| Compound | Symmetry | System | Method | Remark | Result |
|---|---|---|---|---|---|
| Cs1 K1 O5 Rb2 Sb2 | Cm | antisite cesium on the potassium sublattice, under the most favorable growth conditions for the defect | ML-r2SCAN with HSE06 band edges | further charges may be stable | formation energy with Fermi level in mid gap 0.15 eV |
| Ba1 Na2 Se2 | Pnma | iodine at the selenium position, under the most favorable growth conditions for the defect | ML-r2SCAN with HSE06 band edges | further charges may be stable | formation energy with Fermi level in mid gap -0.43 eV |
| Bi1 Ca4 I5 | C2/m | hydrogen in an interstitial position | an ML model of the study of a defect (r2SCAN+rVV10, against HSE06's band edges) | further charges may be stable | defect's formation energy in mid-gap, under the growth that favours it 1.24 eV |
| weberite-type Y₃TaO₇ | C222₁ | magnesium at the yttrium position | an ML model of the study of a defect (r2SCAN, against HSE06's band edges) | further charges may be stable | defect's formation energy in mid-gap, under the growth that favours it 0.26 eV |
| Cs1 Se2 Y1 | R3̄m | cesium self-interstitial, under the most favorable growth conditions for the defect | ML-r2SCAN+rVV10 with HSE06 band edges | further charges may be stable | formation energy with Fermi level in mid gap 2.03 eV |
| Ag1 Ba1 S3 Y1 | P2₁/m | manganese at the yttrium position, under the most favorable growth conditions for the defect | ML-r2SCAN+rVV10 with HSE06 band edges | further charges may be stable | formation energy with Fermi level in mid gap 0.57 eV |
| Ru1 Sb1 Ta1 | F4̄3m | tellurium in an interstitial position, under the most favorable growth conditions for the defect | ML-r2SCAN with HSE06 band edges | further charges may be stable | formation energy with Fermi level in mid gap 4.30 eV |
| carborundum | P3m1 | hydrogen in an interstitial position, under the most favorable growth conditions for the defect | ML-r2SCAN with HSE06 band edges | further charges may be stable | formation energy with Fermi level in mid gap 2.79 eV |
| La2Na2O2TeSe | P4mm | Na vacancy, in the growth that favours it most | ML-r2SCAN with HSE06 band edges | further charges may be stable | formation energy with Fermi level in mid gap -0.14 eV |
| cadmium metasilicate | C2/c | fluorine at the oxygen position, under the most favorable growth conditions for the defect | ML-r2SCAN with HSE06 band edges | further charges may be stable | formation energy with Fermi level in mid gap -0.34 eV |
| Rb2Bi2(SeO3)3F2 | Cm | Cl on O's site, in the growth that favours it most | ML-r2SCAN with HSE06 band edges | further charges may be stable | formation energy with Fermi level in mid gap 1.60 eV |
| Ag1 Al1 F6 Zn1 | P3̄1c | lithium at the zinc position, under the most favorable growth conditions for the defect | ML-r2SCAN with HSE06 band edges | further charges may be stable | formation energy with Fermi level in mid gap -0.69 eV |
| dibismuth trimolybdenum dodecaoxide | P2₁/c | hydrogen in an interstitial position | an ML model of the study of a defect (r2SCAN, against HSE06's band edges) | further charges may be stable | defect's formation energy in mid-gap, under the growth that favours it -0.13 eV |
| O8 Po1 Si3 | P3₂21 | oxygen vacancy, under the most favorable growth conditions for the defect | ML-r2SCAN with HSE06 band edges | further charges may be stable | formation energy with Fermi level in mid gap 2.71 eV |
| CaP2O6 | P-31m | Ga on Ca's site | an ML model of the study of a defect (r2SCAN, against HSE06's band edges) | further charges may be stable | defect's formation energy in mid-gap, under the growth that favours it 2.00 eV |
| iron diphosphide | Pnnm | carbon at the phosphorus position, under the most favorable growth conditions for the defect | ML-r2SCAN with HSE06 band edges | further charges may be stable | formation energy with Fermi level in mid gap 3.07 eV |